Estimated by a model fitted to DFT

Crystal; Space group; System; Theory; Remark; Result
α-quartz SiO2; -; As on Si's site next to Li on Si's site; ML-estimated HSE06; shallow levels aren't counted; -2/-4 transition level relative to the CBM (downward) 0.93 eV
monoclinic HfO2; P21/c; Nb on Hf's site next to interstitial Be; surrogate HSE06; shallow levels aren't counted; -2/-3 level below the conduction band minimum 0.06 eV
zinc-blende GaAs; -; nearest-neighbor pair of a C_i interstitial and a Mg_Ga substitution; surrogate HSE06; shallow levels aren't counted; distance of the 0/-1 level below the conduction band 0.75 eV
bixbyite In2O3; Ia-3; complex of B replacing an In atom and Y in place of one In atom; estimated HSE06; shallow levels aren't counted; transition level below conduction band (+1/0) 1.85 eV
bulk hexagonal BN; -; boron in place of one nitrogen atom paired with lutetium replacing a boron atom; ML-estimated HSE06; shallow levels aren't counted; 0/-1 level below the conduction band minimum 1.77 eV
cubic diamond (C); -; N on C's site next to Te on C's site; surrogate HSE06; shallow levels aren't counted; +3/+2 thermodynamic level below the CBM 4.88 eV
diamond cubic Si; -; Te at a site normally held by Si immediately neighbouring the Cr-on-Si substitution; ML-estimated HSE06; shallow levels aren't counted; charge transition level (+1/0) below the conduction band minimum 0.13 eV
α-Al2O3; R-3c; nearest-neighbor pair of sodium on the aluminum site and a C_Al substitution; ML-predicted HSE06; shallow levels aren't counted; E_C − ε(+3/+2) 7.95 eV
HfZrO4; Pc; As on the Zr sublattice adjacent to C at a site normally held by Zr, an ordered alloy; ML-predicted HSE06; shallow levels aren't counted; energy of the +4/+3 transition below the conduction band bottom 5.15 eV
zinc-blende InP; F-43m; complex of F substituting for P and a single In vacancy at nearest-neighbour separation; ML-estimated HSE06; shallow levels aren't counted; +1/0 transition level relative to the CBM (downward) 1.12 eV
m-ZrO2; -; N_O substitution beside As on the O site; ML-estimated HSE06; shallow levels aren't counted; energy of the +2/+1 transition below the conduction band bottom 2.5 eV